{"compound": "AlGe", "space_group": "No. 36", "system": "(110) slab", "method": "ML-r2SCAN meta-GGA", "work function Φ [eV]": 4.4}
{"compound": "V4Ag14Te9", "space_group": "Immm", "system": "(103) surface", "method": "ML-r2SCAN meta-GGA", "work function Φ [eV]": 4.5}
{"compound": "Sr6LiY2Sc4O11", "space_group": "No. 8", "system": "(100) slab", "method": "ML-r2SCAN meta-GGA", "work function Φ [eV]": 2.8}
{"compound": "Y6Pd5Pt", "space_group": "Cmmm", "system": "(100) surface", "method": "ML-DFT (PBEsol)", "work function Φ [eV]": 3.4}
{"compound": "Ba2Mo2N5", "space_group": "No. 12", "system": "(001) slab", "method": "ML-r²SCAN+rVV10", "work function Φ [eV]": 1.6}
{"compound": "YPtSi2", "space_group": "No. 63", "system": "(001) slab", "method": "ML-r2SCAN meta-GGA", "work function Φ [eV]": 4.2}
{"compound": "CaNb3O9", "space_group": "No. 11", "system": "(10-2) slab", "method": "ML-r2SCAN meta-GGA", "work function Φ [eV]": 6.8}
{"compound": "IrAg8", "space_group": "No. 139", "system": "(301) slab", "method": "ML-r2SCAN meta-GGA", "work function Φ [eV]": 4.5}